Estimated by a model fitted to DFT

crystal  symmetry  case  method  diffusion barrier [eV]
HfO2  Pca21  Pd migration by the interstitial mechanism, polar orthorhombic, charge +1  ML-r2SCAN  1.78